Task: estimate the ML-r2SCAN with HSE06 band edges result for a selenium-on-arsenic antisite in Nd3AsSe3 (P213) (growth conditions giving the lowest defect formation energy) (remark: further charges may be stable).
Answer: defect formation energy E^f for a mid-gap Fermi level -0.3 eV

Q: What does ML-r2SCAN+rVV10 with HSE06 band edges give for interstitial Pt in SbAsO3 (P21/c) (in the growth that favours it most) (remark: further charges may be stable)?
A: The defect formation energy E^f for a mid-gap Fermi level is 3.0 eV.

Q: What does an ML model of the study of a defect (r2SCAN, against HSE06's band edges) give for interstitial Ni in BeCN2 (I-4m2) (remark: further charges may be stable)?
A: The defect formation energy for a midgap Fermi level, minimized over the allowed atomic chemical potentials is 3.7 eV.

Task: estimate the ML-r2SCAN with HSE06 band edges result for Y on S's site in Rb3Y3Se4S2 (Cmcm) (in the growth that favours it most) (remark: further charges may be stable).
Answer: defect formation energy E^f for a mid-gap Fermi level 2.0 eV